Estimated by a model fitted to DFT

With ML-hybrid DFT (HSE06), we obtain for antimony diffusing interstitially in tetragonal ZrO2 (5+ charge state) a migration barrier of 2.98 eV.
With ML-DFT (r2SCAN), we obtain for molybdenum diffusing interstitially in zinc-blende AlAs (2+ charge state) a migration barrier of 1.5 eV.
With ML-hybrid DFT (HSE06), we obtain for Ga migration by the interstitial mechanism in TiO2 [I41/amd] (anatase, charge +1) a migration barrier of 1.03 eV.
With estimated DFT (r2SCAN), we obtain for V_Si-mediated Zr_Si diffusion in 3C-SiC (2- charge state) a migration barrier of 4.1 eV.
With ML-predicted DFT (r2SCAN), we obtain for carbon diffusing interstitially in zinc-blende ZnSe (1- charge state) a migration barrier of 0.89 eV.
Calculations on arsenic diffusing interstitially in zinc-blende ZnTe (1- charge state) with surrogate DFT (r2SCAN) yield a migration barrier of 0.58 eV.
With ML-estimated DFT (r2SCAN), we obtain for Cu migration by the interstitial mechanism in SiGe [F-43m] (ordered zinc-blende, charge -1) a migration barrier of 0.63 eV.
With ML-estimated hybrid DFT (HSE06), we obtain for palladium diffusing interstitially in zinc-blende BAs (1+ charge state) a migration barrier of 1.12 eV.
Calculations on zirconium diffusing interstitially in diamond-cubic Si (neutral charge state) with estimated hybrid DFT (HSE06) yield a migration barrier of 2.24 eV.
Calculations on cobalt diffusing interstitially in tetragonal SnO (neutral charge state) with ML-DFT (r2SCAN) yield a migration barrier of 0.55 eV.
With ML-estimated hybrid DFT (HSE06), we obtain for V_Zn-mediated Ni_Zn diffusion in zinc-blende ZnS (2- charge state) a migration barrier of 1.44 eV.
Calculations on Cd migration by the interstitial mechanism in MgO [Fm-3m] (rock-salt, charge 0) with ML-estimated hybrid DFT (HSE06) yield a migration barrier of 0.84 eV.
With ML-DFT (r2SCAN), we obtain for O migration by the vacancy mechanism in Ge [Fd-3m] (diamond-cubic, on Ge's site, paired with a vacancy of Ge, charge -2) a migration barrier of 1.29 eV.
Calculations on Ru migration by the interstitial mechanism in YOF [R-3m] (rhombohedral, charge +1) with ML-predicted DFT (r2SCAN) yield a migration barrier of 2.25 eV.
With estimated DFT (r2SCAN), we obtain for potassium diffusing interstitially in cuprite Cu2O (1+ charge state) a migration barrier of 0.23 eV.
With ML-DFT (r2SCAN), we obtain for sulfur diffusing interstitially in zircon-type HfSiO4 (neutral charge state) a migration barrier of 0.59 eV.